Estimated by a model fitted to DFT

## P63/mmc Hf2S(0001) on I4/mmm Bi2O2Se(101)
ML-r²SCAN+rVV10 results
remark: this method failed a lab check: work of separation
work of separation: 3.92 J/m²

## I4/mmm MoSi2(110) on I4/mmm Y2BiO2(001)
ML-r²SCAN+rVV10 results
work of separation: 2.68 J/m²